Estimates, from a fitted model

ML-estimated band gap [eV]
Cs3Sb0.34Ce1.66Cl9 = 3.40
C7H5I1.84Br0.16O2Re = 2.39
Cs3K2Ce2Eu3S10 = 2.11
C5.9Zn0.1H6 = 3.46
Na3Sb2I9 (P-3m1) = 2.02
CuAl0.7Fe0.3Te2 = 1.12
Al2Cu2SnS6 = 1.71
Er3HgAlS7 = 2.54
Tm0.2Y0.8AgS2 = 2.44
Mg2BP1.96As0.04Cl = 2.48
S4I3Bi4Cl (P4/nmm) = 1.56
Sr0.15O0.15Pb0.85S0.85 = 1.42
Sn0.4Ge0.6S = 1.37
Y2Se0.75S2.25 = 2.75
NdI0.1Cl0.9O = 4.66
SrTi0.85Ge0.15O3 = 3.28
NaNdS3 = 2.36
K0.8Cs0.2Te = 1.32
Sr3N2 = 0.99
Zn0.75Cd0.25GeAs2 = 0.99
InSi0.25AgSn0.75S4 = 2.12
Sb2S0.67Se2.33 = 1.21
SnGe0.25Si0.75 (Fm-3m) = 0.64
Cd3Si2 = 0.61
AgHgPS3 = 2.31
Sr2Mg(YO3)2 (C2/m) = 5.78
PtI2 = 1.66
Pb2.24Sn0.76S4 = 1.13
LuDyS3 = 2.40
Cu0.2Zn0.9Ga1.8Ge0.1O4 = 3.75
Nd0.7La1.3SiO5 = 6.19
K2MgSn3Se8 = 1.89